1. Ta2InSe4 (R-3m, No. 166): ML-DFT (r2SCAN) average interband ε₂ between 800 and 2500 nm 9.5
2. ordered Ba0.25Sr1.75TiAs4Pt3 (P-4m2, No. 115): ML-DFT (r2SCAN) average interband ε₂ between 800 and 2500 nm 18.5
3. Sc2PdCr (P2/m, No. 10): ML-DFT (r2SCAN) average interband ε₂ between 800 and 2500 nm 31.2
4. Al2Y4N (I4/mmm, No. 139): ML-r2SCAN+rVV10 average interband ε₂ between 800 and 2500 nm 23.8
5. Mg3Si4 (R-3m, No. 166): ML-DFT (r2SCAN) average interband ε₂ between 800 and 2500 nm 13.2
6. Zr4Co5Sn4 (C2/m): ML-DFT (r2SCAN) average interband ε₂ between 800 and 2500 nm 29.8
7. Pt6ZnHf (P6_3/mmc, No. 194): ML-DFT (r2SCAN) average interband ε₂ between 800 and 2500 nm 32.8
8. In2Rh2Th (P4/nmm, No. 129): ML-DFT (r2SCAN) average interband ε₂ between 800 and 2500 nm 36.3
9. Ir5Sn4Cu6MnLa6 (I4/mmm, No. 139): ML-DFT (r2SCAN) average interband ε₂ between 800 and 2500 nm 32.0
10. Bi5Ir2Pt4 (P2/m, No. 10): ML-DFT (r2SCAN) average interband ε₂ between 800 and 2500 nm 51.0
11. GaAu3Pt4 (Immm, No. 71): ML-DFT (r2SCAN) average interband ε₂ between 800 and 2500 nm 41.8
12. W9Ni5InZn (C2, No. 5): ML-DFT (r2SCAN) average interband ε₂ between 800 and 2500 nm 53.9